Estimates from a network trained on simulations for known or invented materials (not first-principles results)

Tl2CuZnScSe4 (R3m) / ML-r2SCAN (remark: without LO-TO splitting) / highest zone-center phonon frequency 257 cm⁻¹
GeS monolayer contacted by CoSi2(111) / ML-r²SCAN+rVV10 / unrelaxed work of separation 1.18 J/m²
francium palladium selenide Fr2PdSe2 (P321) / ML-r²SCAN+rVV10 / shear modulus 9.9 GPa
glassy silicon-antimony-tellurium-sulfur (10 at.% Si, 7 at.% Sb, 5 at.% Te and 78 at.% S) / ML-HSE06 (remark: a learned potential made the glass) / estimated gap without tail states 2.49 eV
Al0.7Tm0.3O1.5 in contact with WSe2 monolayer / ML-r²SCAN with hybrid band edges (remark: a learned potential made the glass; this method failed a lab check; 4f levels left out) / electron barrier 1.77 eV
Ca0.5Sr0.5TiO3/LaScO3 heterojunction, strained to Ba0.5Pb0.5SnO3 (001) / an ML model of a dielectric-dependent hybrid + SOC (remark: this method failed a lab check) / electron barrier from the first layer into the second 2.43 eV
titanium chromium iron fluoride TiCrFeF9 (I41/a) / ML-r²SCAN+U / hole mass 23.0 m_e
F-43m GaN(110) on P21 HfZrO4(001) [ferroelectric hafnia (100)] / ML-r²SCAN+rVV10 with HSE06 band edges / valence offset (film less substrate) 1.54 eV